Machine-learning estimates for real and hypothetical materials (not first-principles results):

ML-r²SCAN+U and HSE06 run on CaCd2F6 (P-31m) finished: static dielectric constant ε0 = 7
ML-r²SCAN run on BaTi₃ZnSi₃O₁₄ (P1̄, no. 2) finished: static dielectric constant ε0 = 17
ML-r²SCAN and r²SCAN+rVV10 run on Ca₃Se₂S (P3̄m1, no. 164) finished: static dielectric constant ε0 = 11
ML-r²SCANh run on Ba₃NiTa₂O₉ (barium nickel tantalum oxide) (P3̄m1, no. 164) finished: static dielectric constant ε0 = 27